crystal, symmetry, theory, result
ordered Cs0.5Rb1.5AgAsCl6, "Pm, #6", ML-r2SCAN with spin–orbit coupling, r2SCAN gap with the coupling 1.80 eV
IrCuIn4, P4/mmm, ML-r2SCAN, sunlight absorbed by an opaque piece 28.3 %
calcium beryllium cobalt nitride CaBe2CoN5, "P31m, #157", ML-HSE06, largest atomic moment 1.47 μB
C25H20Cl4O8S4Si, "I-4, #82", ML-r2SCAN+rVV10, distance to the next conduction band 0.03 eV
CuCd2BSe4, "I-42m, #121", ML-r2SCAN+rVV10 shifted to the HSE06 gap, refractive index at long wavelengths 2.66
Sc2SbSe, "Cm, #8", ML-r2SCAN, permittivity at 633 nm (ε2) 10.2
Sc-Ni-Au-Pb compound Sc4NiAu3Pb4, "P-43m, #215", ML-r2SCAN, mean sound speed 2.22 km/s
lanthanum aluminum telluride La2AlTe, "Cmcm, #63", ML-r2SCAN, longitudinal sound speed 4.02 km/s
Ni5B6Ir4Ru6Se4, "P4/mbm, #127", ML-r2SCAN, absorption of a small sphere in water (700 to 1350 nm) 4.45 μm²/μm³
Rh3SnBi, Pnma, ML-r2SCAN, interband ε2 (1.5 eV) 31.6
TaRuRhGe, I-4m2, ML-r2SCAN, transverse sound speed 2.31 km/s
Ba3Ta2Co2Ag6Rh3, R3m, ML-r2SCAN, states at the Fermi level 0.433 per eV per atom